Estimates, from a fitted model

Columns: ML-estimated thermal conductivity [W/(m K)]; ML-estimated Young's modulus [GPa]
Na3Tl3SnI10, 0.224 14.1
YFeP, 4.59 168
KGd(SO4)2, 2.64 66
K0.1Sr0.9Fe2As2, 2.70 86
tetragonal LuOSbS2 (P4/nmm, No. 129), 2.07 83
K3Mg3SbAs2, 2.85 44.5
Mn0.9Co0.1O, 4.64 140
Eu3Mg6InSb7, 1.96 59
Hf0.3Dy0.7As2, 6.2 125
Gd2In2SiGeTe9, 0.57 40.4
cubic Be0.08Zn0.92Se (F-43m, No. 216), 6.1 79
Hf3Fe3Sb4, 4.33 158
Cs0.6Na1.4, 22.4 3.90
BaSiAg2Se4, 0.469 41.1
AgLu(WO4)2, 1.93 102
cubic Zr0.99Gd0.01C0.94 (Fm-3m, No. 225), 32.6 393